| crystal | symmetry | theory | shear modulus [GPa] |
|---|---|---|---|
| Na2Pt3Ga | R-3m | ML-r²SCAN | 53 |